Properties predicted by machine learning:

Crystal, Functional, Remark, Valence band discontinuity ΔEv (positive if higher in Ca₀.₅Pb₀.₅SnO₃) [eV]
Ca0.5Pb0.5SnO3/K0.5Ag0.5NbO3 on BaTi0.75Ge0.25O3(001), an ML model of a dielectric-dependent hybrid + spin-orbit coupling, this method failed a lab check, 0.3